Estimates, from a fitted model

# ML-estimated band gap [eV]; ML-estimated nanoindentation hardness [GPa]; ML-estimated high-frequency dielectric constant; ML-estimated highest Raman-active frequency [cm⁻¹]; ML-estimated bulk modulus B [gigapascals]
SmBiO3 [#62] 2.74 4.90 5.4 590 95
Na2Sr3CF3 1.79 2.68 3.86 470 45.8
Gd6FeSiSn4O20 3.31 9.2 3.94 810 177
RbTe4P 1.24 0.86 7.6 370 13.8
Al2Co3HO8 2.15 15.0 4.60 1300 196
Na0.05Li0.95SbTe2 0.28 0.92 19.1 240 27.1
Al0.87In0.13Sb 1.59 3.71 10.5 330 55
Ba10Nd2Nb6CuO29 2.61 7.6 4.55 830 113
Ca2SnTe5 0.74 1.48 9.9 200 29.4
BaZr3Mo6OsO27 1.70 4.81 3.97 990 52
Mg3SO6 7.58 5.9 2.49 1200 96
CuAuP4O12 2.72 5.5 2.88 1300 35.9
Ba0.02Zn0.98I2 4.40 0.64 4.07 190 14.2
ZnSn0.5Ge0.5Sb2 0.39 3.46 16.5 230 56
Gd2Ti2S1.6Se0.4O5 1.61 6.0 6.2 690 122
Cs3Bi1.3Sb0.7Br9 2.42 0.58 4.34 200 13.6